Values estimated by a neural network for known or invented materials (not calculations)

When 1L-HfS<sub>2</sub> supported on Au(111) is calculated with ML-r2SCAN+rVV10 with HSE06 band edges (remark: this method failed a lab check), the barrier height Φ<sub>Bn</sub> is 0.31 eV.
We ran ML-r2SCAN+rVV10 with HSE06 band edges on 1L-BiOI supported on NbSe<sub>2</sub> (remark: this method failed a lab check) and found that its barrier height Φ<sub>Bn</sub> is 0.89 eV.
When monolayer PtS2 on IrTe2 is calculated with ML-r2SCAN+rVV10 with HSE06 band edges (remark: this method failed a lab check), the barrier height Φ<sub>Bn</sub> is 0.86 eV.
We ran ML-r2SCAN+rVV10 with HSE06 band edges on 1L-SnSe supported on Pb(111) (remark: this method failed a lab check) and found that its barrier height Φ<sub>Bn</sub> is 0.59 eV.
We ran ML-r2SCAN+rVV10 with HSE06 band edges on 1L-MoSi<sub>2</sub>N<sub>4</sub> supported on Sb(01-12) (remark: this method failed a lab check) and found that its barrier height Φ<sub>Bn</sub> is 0.47 eV.
When 1L-BiOCl supported on RuO<sub>2</sub>(110) is calculated with ML-r2SCAN+rVV10 with HSE06 band edges (remark: this method failed a lab check), the barrier height Φ<sub>Bn</sub> is 0.52 eV.
When 1L-HfSe<sub>2</sub> supported on Pt<sub>3</sub>Sn(111) is calculated with ML-r2SCAN+rVV10 with HSE06 band edges (remark: this method failed a lab check), the barrier height Φ<sub>Bn</sub> is 0.32 eV.
We ran ML-r2SCAN+rVV10 with HSE06 band edges on 1L-SnO supported on TaC(100) (remark: this method failed a lab check) and found that its barrier height Φ<sub>Bn</sub> is 1.30 eV.